Al$_{14}$Ga$_{2}$Te$_{16}$S$_{7}$O in No. 2 / ML-r2SCAN+rVV10 / estimated E$_{g}$: 1.60 eV
LiRuCl$_{4}$ in No. 10 / ML-r2SCAN+rVV10 / estimated E$_{g}$: 0.32 eV
C2H6N10 in P-1 / ML-r2SCAN+rVV10 / estimated E$_{g}$: 4.27 eV
Ca$_{2}$Sc$_{4}$As$_{3}$O$_{2}$ in No. 139 / ML-r²SCAN / estimated E$_{g}$: 0.00 eV